Predictions of a model fitted to DFT for materials that may not exist:

We ran ML-r2SCAN on Al14 Pd1 Pt8 Sr6 Te2 in I-4, tetragonal and found that its E_form (SOC) is -0.95 eV per atom.